Machine-learning estimates, not calculations

Compound; Space group; Case; Method; Migration energy [eV]
SiC; F-43m; vacancy-assisted As on C sites (with V_C) in the -1 charge state, 3C; surrogate r2SCAN; 4.33